As on B's site in CaAl2O(BO3)2 (space group R-3c) was studied in ML-r²SCAN with HSE06 band edges (remark: further charges may be stable), where its donor level (0/+1) above E_v equals 2.09 eV.

Within ML-HSE06 hybrid DFT, V_O in LiLaO2 (space group P21/c, monoclinic) (remark: further charges may be stable) is found to have a donor level (0/+1) above E_v of 4.00 eV.

Cl_O in La2TeWO9 (space group Pmmn, orthorhombic) was studied in ML-HSE06 hybrid DFT (remark: further charges may be stable), where its donor level (0/+1) above E_v equals 3.20 eV.

Within ML-r²SCAN with HSE06 band edges, Pm_Ca in Ca3B2N4 (space group Pnnm, orthorhombic) (remark: further charges may be stable; 4f levels left out) is found to have a donor level (0/+1) above E_v of 3.24 eV.

F_O in Ba2ScTaO6 (space group Fm-3m, cubic) was studied in ML-DD-RSH-CAM (remark: further charges may be stable), where its donor level (0/+1) above E_v equals 5.45 eV.

Sc_Zn in Ag2ZnGeS4 (space group I-4, tetragonal) was studied in ML-DD-RSH-CAM (remark: further charges may be stable), where its donor level (0/+1) above E_v equals 2.48 eV.

Interstitial H in Pb2ZrTiO6 (space group R3m) was studied in ML-HSE06 hybrid DFT (remark: further charges may be stable), where its donor level (0/+1) above E_v equals 3.25 eV.

Within ML-DD-RSH-CAM, Sb on Te's site in MgMnGeTe3 (space group Pmn21) (remark: further charges may be stable) is found to have a donor level (0/+1) above E_v of 0.17 eV.

Ge_Si in silicon disulfide (space group P21/c, monoclinic) was studied in ML-HSE06 hybrid DFT (remark: further charges may be stable), where its donor level (0/+1) above E_v equals 0.15 eV.

Within ML-HSE06 hybrid DFT, Sc on Li's site in Li3MgTaO5 (space group P-1) (remark: further charges may be stable) is found to have a donor level (0/+1) above E_v of 5.14 eV.

Within ML-DD-RSH-CAM, K_O in Fe7Ti3O15 (space group Cc, monoclinic) (remark: further charges may be stable) is found to have a donor level (0/+1) above E_v of 1.69 eV.

Within ML-HSE06 hybrid DFT, Ag_Cu in ErCuS2 (space group Pnma, orthorhombic) (remark: further charges may be stable; 4f levels left out) is found to have a donor level (0/+1) above E_v of 0.07 eV.

Within ML-HSE06 hybrid DFT, F on O's site in Zn3SeO2 (space group Fdd2) (remark: further charges may be stable) is found to have a donor level (0/+1) above E_v of 2.02 eV.

F on O's site in In7GeIrO8 (space group F-43m) was studied in ML-r²SCAN with HSE06 band edges (remark: further charges may be stable), where its donor level (0/+1) above E_v equals 1.40 eV.

Within ML-r²SCAN+rVV10 with HSE06 band edges, V_S in CsCuS (space group C2/m, monoclinic) (remark: further charges may be stable) is found to have a donor level (0/+1) above E_v of 0.55 eV.

Si on B's site in RbUBS4 (space group P21/m) was studied in ML-r²SCAN+rVV10 with HSE06 band edges (remark: further charges may be stable), where its donor level (0/+1) above E_v equals 1.61 eV.

F_Se in Rb3GePSe7 (space group P-1, triclinic) was studied in ML-HSE06 hybrid DFT (remark: further charges may be stable), where its donor level (0/+1) above E_v equals 1.26 eV.

Within ML-r²SCAN with HSE06 band edges, Se vacancy in Mg5Se4S (space group P63/mmc) (remark: further charges may be stable) is found to have a donor level (0/+1) above E_v of 2.26 eV.

Within ML-r²SCAN with HSE06 band edges, S on Cl's site in CuAlCl4 (space group P-42c) (remark: further charges may be stable) is found to have a donor level (0/+1) above E_v of 0.42 eV.

Ni_Li in beta-NaFeO2-type lithium indium diselenide was studied in ML-r²SCAN+rVV10 with HSE06 band edges (remark: further charges may be stable), where its donor level (0/+1) above E_v equals 1.54 eV.

Te_P in CdInPTe (space group R3m, rhombohedral) was studied in ML-HSE06 hybrid DFT (remark: further charges may be stable), where its donor level (0/+1) above E_v equals 0.86 eV.

Within ML-r²SCAN+rVV10 with HSE06 band edges, As on Cr's site in Ag2Cr2SiS6 (space group C2/m) (remark: further charges may be stable) is found to have a donor level (0/+1) above E_v of 0.92 eV.

O on P's site in Al8P6Te3 (space group P3m1) was studied in ML-HSE06 hybrid DFT (remark: further charges may be stable), where its donor level (0/+1) above E_v equals 0.79 eV.

Dy_Mg in magnesium metavanadate (space group C2/m, monoclinic) was studied in ML-r²SCAN with HSE06 band edges (remark: further charges may be stable; 4f levels left out), where its donor level (0/+1) above E_v equals 3.12 eV.